Calculated results with some random noise added

wurtzite GaN, B_Ga-F_N pair by approximate HSE06 -> binding energy of the neutral pair 1.29 eV
α-quartz GeO2 (P3121), vacancy left by a missing O atom next to Al occupying one Ge site by approximate HSE06 (remark: a lower state of Al_Ge–v_O(+2) may be missing) -> reaction energy gain for Al_Ge(0) + v_O(+2) → Al_Ge–v_O(+2) 0.87 eV